Q: What does ML-DFT (r2SCAN) give for Ta₂N₅Ag [Amm2, No. 38]?
A: The resistivity times mean free path along worst axis is 183 ×10⁻¹⁶ Ω m².

Q: What does ML-DFT (r2SCAN) give for Sc₄Mg₃Ag [P4/mmm, No. 123]?
A: The resistivity times mean free path along worst axis is 19 ×10⁻¹⁶ Ω m².